At the ML-r²SCAN level, Sb on AlN(000-1) shows an interfacial energy of 1.94 J/m2.

According to ML-r²SCAN, Zn on top of 6H-SiC(0001) has an interfacial energy of 1.67 J/m2.

At the ML-r²SCAN level, Mo$_{8}$P$_{5}$ on top of Si(110) shows an interfacial energy of 1.13 J/m2.

According to ML-r²SCAN, Fe$_{3}$Pt on top of Si(110), with P segregated at the interface has an interfacial energy of 0.92 J/m2.

At the ML-r²SCAN level, CoSi$_{2}$ on top of ZnO(10-10) shows an interfacial energy of 0.44 J/m2.

At the ML-r²SCAN level, La$_{5}$Si$_{3}$ on top of InAlAs$_{2}$(001) shows an interfacial energy of -1.39 J/m2.

At the ML-r²SCAN level, YRh$_{2}$ on top of SiGe(110) shows an interfacial energy of -0.38 J/m2.

According to ML-r²SCAN, Gd on top of AlN(000-1) has an interfacial energy of 0.16 J/m2.

According to ML-r²SCAN, PtSi on top of CdS(10-10) has an interfacial energy of 0.90 J/m2.

According to ML-r²SCAN, V$_{3}$B$_{2}$ on top of AlGaSb$_{2}$(001) has an interfacial energy of 1.55 J/m2.

At the ML-r²SCAN level, HfSi$_{2}$ on top of AlGaN$_{2}$(0001) shows an interfacial energy of 0.55 J/m2.

According to ML-r²SCAN, RuZn$_{3}$ on top of AlN(10-10) has an interfacial energy of 2.06 J/m2.

According to ML-r²SCAN, YIr2 on ZnO(0001) has an interfacial energy of -2.89 J/m2.

At the ML-r²SCAN level, ZrSi$_{2}$ on top of InGaP$_{2}$(110) shows an interfacial energy of 0.32 J/m2.

At the ML-r²SCAN level, Fe$_{3}$Si on top of β-Ga$_{2}$O$_{3}$(100) shows an interfacial energy of 2.34 J/m2.

At the ML-r²SCAN level, NbS on O-terminated diamond(001) shows an interfacial energy of -3.35 J/m2.

At the ML-r²SCAN level, V$_{3}$Ir on top of AlAs(001) shows an interfacial energy of 1.46 J/m2.

At the ML-r²SCAN level, Pt$_{3}$In on top of GaN(10-10) shows an interfacial energy of 1.25 J/m2.

According to ML-r²SCAN, YGe on AlN(10-10) has an interfacial energy of 1.69 J/m2.

According to ML-r²SCAN, LaSn$_{3}$ on top of InP(110) has an interfacial energy of 0.11 J/m2.

According to ML-r²SCAN, PtSn on top of InAlAs$_{2}$(001) has an interfacial energy of 0.79 J/m2.

According to ML-r²SCAN, OsO$_{2}$ on top of AlGaN$_{2}$(0001) has an interfacial energy of -2.18 J/m2.

According to ML-r²SCAN, Ti$_{2}$N on top of Si(111) has an interfacial energy of 1.08 J/m2.

At the ML-r²SCAN level, AuAl$_{2}$ on top of Ga$_{2}$AsP(001) shows an interfacial energy of 0.94 J/m2.

According to ML-r²SCAN, TaRh$_{3}$ on top of O-terminated diamond(100) has an interfacial energy of -1.30 J/m2.

According to ML-r²SCAN, Ti$_{3}$Pd$_{5}$ on top of GaAs(100) has an interfacial energy of 0.42 J/m2.

According to ML-r²SCAN, NiP on top of GaSb(110) has an interfacial energy of 0.91 J/m2.

According to ML-r²SCAN, Zr$_{5}$Ge$_{3}$ on top of CdZnTe$_{2}$(110) has an interfacial energy of 0.55 J/m2.

At the ML-r²SCAN level, PtSn on InP(001) shows an interfacial energy of 0.79 J/m2.

At the ML-r²SCAN level, LaTe on top of GaP(100) shows an interfacial energy of 0.33 J/m2.

At the ML-r²SCAN level, V$_{2}$B$_{3}$ on top of AlGaN$_{2}$(000-1) shows an interfacial energy of 2.06 J/m2.

At the ML-r²SCAN level, RuB$_{2}$ on top of Ge(111) shows an interfacial energy of 1.30 J/m2.